Estimated by a model fitted to DFT

ML-estimated HSE06 gives a substitutional lanthanum impurity at the hafnium site next to a hafnium self-interstitial in hafnia (Pca21) (remark: shallow levels aren't counted) a transition level above valence band (-3/-4) of 5.95 eV.
ML-HSE06 gives Al on Zr's site next to B on Zr's site in monoclinic ZrO2 (P21/c) (remark: shallow levels aren't counted) a transition level above valence band (0/-2) of 1.51 eV.
surrogate HSE06 gives a substitutional arsenic impurity at the aluminum site next to a substitutional titanium impurity at the aluminum site in aluminum nitride (remark: shallow levels aren't counted) a transition level above valence band (-2/-3) of 5.56 eV.
ML-estimated HSE06 predicts that Cu on Si's site next to N on Si's site in 4H-SiC (P63mc) (remark: shallow levels aren't counted) has a transition level above valence band (0/-1) of 1.02 eV.